Calculated results with some random noise added

## ordered Hf0.5Zr0.5O2 in Pc, Mg_Hf–W_Hf, an ordered alloy
approximate HSE06 hybrid DFT results
remark: some electrons of Mg_Hf–W_Hf(-6) may be the host's own; Mg_Hf–W_Hf(-6) may not be converged; some electrons of W_Hf(-6) may be the host's own; W_Hf(-6) may not be converged; the host may rearrange around W_Hf(-6)
complex binding energy (energy cost of separating the pair) for n-type limit, E_F = E_c: -1.13 eV

## 4H-CSi in P63mc, As_Si–As_Si
approximate HSE06 hybrid DFT results
remark: a level of As_Si–As_Si(0) may be missing
complex binding energy (energy cost of separating the pair) for n-type limit, E_F = E_c: -0.13 eV

## monoclinic HfO2, Al_Hf–Y_Hf
approximate HSE06 hybrid DFT results
remark: the host may rearrange around Al_Hf–Y_Hf(0); the host may rearrange around Al_Hf(+1)
complex binding energy (energy cost of separating the pair) for (Al_Hf–Y_Hf)^0 from Al_Hf^+ + Y_Hf^-: 2.1 eV

## theta-Al2O3, Hf_Al–N_O
approximate HSE06 hybrid DFT results
complex binding energy (energy cost of separating the pair) for (Hf_Al–N_O)^2- from Hf_Al^- + N_O^-: -0.43 eV

## Ge, Si_Ge–H_i
approximate HSE06 hybrid DFT results
complex binding energy (energy cost of separating the pair) for n-type limit, E_F = E_c: 0.28 eV

## 2H-MoS2 in P63/mmc, N_S–H_i
approximate HSE06 hybrid DFT results
complex binding energy (energy cost of separating the pair) for (N_S–H_i)^0 from N_S^- + H_i^+: 3.06 eV

## zircon-type HfO4Si, Si_Hf–Y_Hf
approximate HSE06 hybrid DFT results
complex binding energy (energy cost of separating the pair) for (Si_Hf–Y_Hf)^- from Si_Hf^0 + Y_Hf^-: 0.49 eV

## GaInO4Zn in P2/m, V_Ga–H_i, an ordered alloy
approximate HSE06 hybrid DFT results
remark: the host may rearrange around v_Ga–H_i(+1); the host may rearrange around v_Ga(0); v_Ga can rearrange into a lower defect
complex binding energy (energy cost of separating the pair) for (V_Ga–H_i)^+ from V_Ga^0 + H_i^+: 1.36 eV

## bixbyite In2O3, V_In–V_O
approximate HSE06 hybrid DFT results
complex binding energy (energy cost of separating the pair) for (V_In–V_O)^- from V_In^3- + V_O^2+: 2.94 eV

## OZn, In_Zn–Na_Zn
approximate HSE06 hybrid DFT results
remark: a level of Na_Zn may be missing
complex binding energy (energy cost of separating the pair) for p-type limit, E_F = E_v: 0.42 eV

## α-quartz O2Si, C_O–P_Si
approximate HSE06 hybrid DFT results
complex binding energy (energy cost of separating the pair) for E_F = E_v + E_g/2: 1.63 eV

## monoclinic Ga2O3, In_Ga–O_i
approximate HSE06 hybrid DFT results
complex binding energy (energy cost of separating the pair) for (In_Ga–O_i)^+ from In_Ga^0 + O_i^+: -0.06 eV

## BN in F-43m, Si_B–V_N
approximate HSE06 hybrid DFT results
remark: v_N can rearrange into a lower defect
complex binding energy (energy cost of separating the pair) for neutral defects: 5.53 eV

## GaN, P_N–V_N
approximate HSE06 hybrid DFT results
complex binding energy (energy cost of separating the pair) for (P_N–V_N)^- from P_N^0 + V_N^-: 0.98 eV